Surrogate-model predictions

zinc-blende GaP, nearest-neighbour configuration of a single Cu interstitial and a single Cd atom replacing Ga / ML-predicted HSE06 / binding energy of the 0 complex: 0.59 eV
diamond, Na interstitial beside Mg substituting for C / ML-estimated HSE06 / binding energy (positive if they attract) (between neutral defects): 5.96 eV
m-zirconium dioxide, defect pair of an interstitial vanadium atom and a carbon-on-oxygen substitution / ML-estimated HSE / binding energy for C_O′′ + vanadiumᵢ• ⇌ (C_O-vanadiumᵢ)′ (energy cost of separating the pair): 1.49 eV
monoclinic HfO2 (P21/c), 1NN complex of Sn on the Hf sublattice with the Li-on-Hf substitution / estimated HSE06 / pair binding energy (Li_Hf(+1) + Sn_Hf(0) → Li_Hf–Sn_Hf(+1)): 0.2 eV
InGaZnO4 (P2/m), nearest-neighbour configuration of Ti at a site normally held by Zn and a single W atom replacing Ga, an ordered alloy / estimated HSE06 / binding energy (positive if they attract) (Ti_Zn(+2) + W_Ga(+1) + e⁻ → Ti_Zn–W_Ga(+2)): -0.39 eV
rutile GeO2, interstitial Co in the first coordination shell of one N atom in an interstitial position / ML-HSE06 / pair binding energy for a Fermi level at the conduction band's bottom: 1.38 eV
rhombohedral LaAlO3, Be at an interstitial site as a nearest neighbour of B on the La sublattice / estimated HSE06 / binding energy for B_La(+1) + Be_i(+2) → B_La–Be_i(+3): 1.1 eV
wurtzite GaN, P_Ga substitutional defect and substitutional Mn on the Ga site on neighbouring sites / surrogate HSE06 / complex binding energy with E_F at mid-gap: 1.15 eV
3C-SiC (F-43m), Al_Si-F_i complex / ML-predicted HSE06 / E_B (neutral): 2.42 eV
zinc-blende SiGe (F-43m), interstitial O paired with Sn substituting for Ge at nearest-neighbour distance, an ordered alloy / surrogate HSE06 / binding energy evaluated at the valence band's top: 0.02 eV
zinc-blende InP, As on In's site next to Sr on In's site / ML-HSE06 / binding energy of the complex formed via As_In(+1) + Sr_In(-1) → As_In–Sr_In(0): 0.62 eV
silicon, Bi on Si's site next to W on Si's site / ML-HSE06 / fixed-charge binding energy (q = +1): 0.48 eV